Output of a DFT surrogate for possibly hypothetical materials (not calculations).

Zr3As (Pm-3n), (221) facet | ML-r2SCAN | work function 3.4 eV
amorphous (SiO2)0.788(Al2O3)0.176(Y2O3)0.036 | ML-r2SCAN (remark: a learned potential made the glass) | formation energy per atom -3.0 eV/atom
rhombohedral CaPtF6(01-12) with a rutile RuO2(100) overlayer | ML-r2SCAN+rVV10 with HSE06 band edges (remark: this method failed a lab check) | φBn 1.4 eV
Na deposited on c-BN(001) | ML-r2SCAN with HSE06 band edges (remark: this method failed a lab check) | φBn 2.6 eV
AuScO2 (R-3m), (0001) facet, from the bulk band edges | ML-r2SCAN | ionization energy 4.8 eV
cubic Sc2O3(100)/cubic BaSnO3(100) stack | ML-r2SCAN+rVV10 with HSE06 band edges | valence band offset ΔEv (positive if lower in BaSnO3) 0.0 eV
Ra2AmSnO6 (Fm-3m) | ML-r2SCAN | ε(0) 22
bcc Li(100) on a tetragonal ZrO2(100) substrate | ML-r2SCAN+rVV10 (remark: this method failed a lab check) | work of interfacial separation 1.4 J/m^2
CaZn7Al5 (Imm2) | ML-HSE06 | predicted energy gap 0.0 eV
CsRbCa2Cl6 (Fdd2) | ML-r2SCAN+rVV10 | formation energy -2.6 eV/atom
CaAs2 (I4/mmm), neutral Ca vacancy, Ca-rich | ML-r2SCAN | E_f 3.4 eV
LiCo3Ni4Si14 (R3) | ML-PBEsol | electron-phonon resistivity at 300 K 9 μΩ·cm